# Predictions of a model fitted to DFT for real and hypothetical materials (not calculations)

ML-DFT (r2SCAN) predicts that Co2VO5 in Pnnm has a mean linear thermal expansion at 300 K of 7.8 ppm/K.
ML-r2SCAN, quasi-harmonic to first order gives Rb<sub>8</sub>BiF<sub>11</sub> in Fm-3m, cubic a mean linear thermal expansion at 300 K by r2SCAN of 26.6 10⁻⁶/K.
ML-r2SCAN, quasi-harmonic to first order predicts that NiSb<sub>2</sub> in Fm-3m, cubic has a mean linear thermal expansion at 300 K by r2SCAN of 12.5 10⁻⁶/K.
ML-DFT (r2SCAN) gives FeCo<sub>3</sub>C<sub>2</sub> in Pm, monoclinic a mean linear thermal expansion at 300 K of 9.8 ppm/K.
ML-r2SCAN, quasi-harmonic to first order gives Ru<sub>13</sub>Co<sub>3</sub> in P4/mmm, tetragonal a mean linear thermal expansion at 300 K by r2SCAN of 7.9 10⁻⁶/K.
ML-r2SCAN+rVV10, quasi-harmonic to first order predicts that Sc<sub>21</sub>Al<sub>3</sub>Ga<sub>8</sub>O<sub>8</sub> in I4mm, tetragonal has a mean linear thermal expansion at 300 K by r2SCAN of 10.3 10⁻⁶/K.
ML-r2SCAN, quasi-harmonic to first order gives YCoAgAs<sub>2</sub> in P4/nmm, tetragonal a mean linear thermal expansion at 300 K by r2SCAN of 15.4 10⁻⁶/K.
ML-r2SCAN, quasi-harmonic to first order gives YN2 in P6/mmm a mean linear thermal expansion at 300 K by r2SCAN of 12.1 10⁻⁶/K.
ML-r2SCAN, quasi-harmonic to first order predicts that Ba<sub>2</sub>NaMgTl<sub>4</sub> in P2<sub>1</sub>, monoclinic has a mean linear thermal expansion at 300 K by r2SCAN of 24.9 10⁻⁶/K.
ML-r2SCAN, quasi-harmonic to first order predicts that NiZrN<sub>2</sub> in R-3m, rhombohedral has a mean linear thermal expansion at 300 K by r2SCAN of 9.4 10⁻⁶/K.
ML-DFT (r2SCAN) predicts that GaGe3N5 in P-1 has a mean linear thermal expansion at 300 K of 3.0 ppm/K.
ML-r2SCAN+rVV10, quasi-harmonic to first order gives LaLu<sub>2</sub>ZnSi<sub>2</sub>As<sub>5</sub>P<sub>2</sub> in P-1, triclinic a mean linear thermal expansion at 300 K by r2SCAN of 10.1 10⁻⁶/K.
ML-DFT (r2SCAN) gives NiPd<sub>6</sub>Sb in Fm-3m, cubic a mean linear thermal expansion at 300 K of 13.9 ppm/K.
ML-r2SCAN, quasi-harmonic to first order gives Ga<sub>2</sub>GeS in I-42d, tetragonal a mean linear thermal expansion at 300 K by r2SCAN of 8.9 10⁻⁶/K.
ML-r2SCAN, quasi-harmonic to first order gives InZr<sub>3</sub>N<sub>5</sub> in Pmma, orthorhombic a mean linear thermal expansion at 300 K by r2SCAN of 7.1 10⁻⁶/K.
ML-r2SCAN, quasi-harmonic to first order predicts that PbCrO4 in Pnma has a mean linear thermal expansion at 300 K by r2SCAN of 16.4 10⁻⁶/K.